Estimates, from a fitted model

# ML-estimated elastic stiffness constant C44 [GPa]; ML-estimated formation enthalpy per atom [eV/atom]; ML-estimated Debye temperature [kelvins]; ML-estimated highest phonon frequency ω_max [cm⁻¹]; ML-estimated bulk modulus [GPa]
BiBr₆KRb₂ 6.6 -1.5 130 177 13.5
P42/nmc Zr0.8Ce0.2O2 54 -3.8 490 713 161
Nb₀.₈Mo₀.₂ 30 -0.06 290 231 187
HoO₄Y 74 -3.4 450 819 164
Ca2V13Pt3 59 -0.26 360 327 159
Co₀.₉Ir₀.₁ 130 0.00 410 269 200
I₆K₂S 8 -0.64 120 265 14.0
Cd₂Cl₉Na₃Tl₂ 10 -1.5 170 254 20.5
Fe₂Te 17 -0.09 220 264 62
TlTe3 16 -0.12 130 151 21.9
I-42d AgPrSe2 26 -1.4 210 184 57
Hf₀.₂₃Zr₀.₇₇ (#194) 36 -0.07 250 157 94
Fe₀.₈Mn₀.₂ 130 0.01 440 295 140
Li₀.₀₅Ni₀.₉₅O 100 -1.3 600 474 188
Zn₂.₄₃Fe₀.₄₇Ca₀.₁₂Al₁.₉₈Si₂.₉₉Ge₀.₀₁Te₁₂ 21 -0.43 190 406 31.4
F 1.7 -0.22 160 1108 4.01
F₁₅GeRb₃Zn₄ 21 -2.8 320 597 48.7
Y2Ti2Te7 18 -1.1 190 253 33.1
Ag₀.₉Na₀.₁Cl 6.0 -0.76 150 210 38.0
B₂HoNNi₂ 74 -0.78 430 977 205
BiBr₆Cs₂Na (#225) 8 -1.5 140 179 16.8
Br₆K₂S (#225) 10 -0.9 150 312 16.7
O₆Pr 12 -1.2 250 1216 29.2
MgAg2 38 -0.15 230 216 78
Ta0.59W0.41 80 -0.08 290 201 240
Tl₀.₈Al₀.₂F 12 -2.2 160 436 29.3
F₃₀Sb₄Sr₈Te₃ 20 -3.2 260 517 44.5
Sb₄Se₃ (#166) 31 -0.18 190 197 43.9
C0.03In0.97Co3N 90 -0.12 400 558 198
Mg₀.₇₅Mn₀.₂₅F₂ 52 -3.7 560 537 99
CaCd 30 -0.35 240 142 35.2
PPt 48 -0.57 270 447 186